At the ML-r2SCAN+rVV10 level, EuMn2O8 (P-3m1, no. 164) shows a shear modulus of 16.4 GPa.